Surrogate-model predictions

At the estimated r2SCAN+rVV10 level, silver subfluoride (01-11) with a palladium (110) overlayer shows a work of separation W_sep of 2.04 J m⁻². According to estimated r2SCAN+rVV10, LaZn (100) with a titanium(III) oxide (01-12) overlayer has a work of separation W_sep of 2.15 J m⁻².